# Approximate values from a learned model for possibly hypothetical materials

With ML-r2SCAN+rVV10 with HSE06 band edges, we obtain for Sr2TiO4(001) covered by Pd7Se4(100), fit 2 (remark: this method failed a lab check) an electron barrier of 1.33 eV.

Calculations on amorphous Si54Ni32Zr14 oxide with ML-r2SCAN with HSE06's shift (remark: a learned potential made the glass; this method failed a lab check) yield a predicted Tauc gap of 5.32 eV.

With ML-DFT-PBEsol, we obtain for orthorhombic Zr14Sc2In6C3N5 [Pmmm, #47] a bulk modulus of 143 GPa.

With ML-r2SCAN+rVV10, we obtain for amorphous Al63Si24Mg13 oxide (remark: a learned potential made the glass) a Young's modulus of 123 GPa.